Estimates, from a fitted model

Columns: ML-estimated resistivity [microhm-centimetres]; ML-estimated θ_D [K]; ML-estimated polycrystalline bulk modulus [GPa]; ML-estimated thermal conductivity κ [W/(m K)]
NiSn2 15, 243, 96, 52
Ca$_{2.88}$Eu$_{0.12}$Ir$_4$Ge$_4$ 470, 231, 130, 2.53
Ta5Se4 250, 252, 101, 4.67
CrTe4Cu 180, 204, 45.2, 3.73
SrCoAsO 200, 328, 82, 6.3
La$_2$Be$_3$Bi$_3$ 76, 249, 65, 5.6
HfAsIr (P-62m) 370, 274, 201, 3.89
Mn$_5$Sn$_4$Ir$_2$ 220, 268, 93, 5.0
YbBa6Sn6 (P6/mmm) 230, 172, 31.1, 0.76
BaBi$_{1.8}$Sb$_{1.2}$ 160, 143, 36.3, 5.2
LuAl$_5$Ir 23, 414, 115, 35.7
HoFe2B2C 90, 478, 181, 15.9
ZnCo 20, 401, 147, 43.7
Co$_{1.25}$Ge$_{0.99}$Si$_{0.01}$ 120, 402, 164, 7.3
TaC2 43, 651, 321, 51
NdMn4As12 360, 341, 84, 2.28
Cr$_2$CoN 130, 548, 230, 7.5
CeGdZn 130, 173, 38.8, 7.4
Zr$_3$P$_2$ 150, 368, 142, 8.5
ScV6Ge6 (P6/mmm) 120, 541, 156, 5.6
Zr$_3$Sn$_4$ (#12) 90, 302, 101, 10.6
VGaRh 90, 354, 185, 8.1
HMgVO 80, 616, 115, 7.2
GdNi3C (Pm-3m) 110, 306, 148, 10.8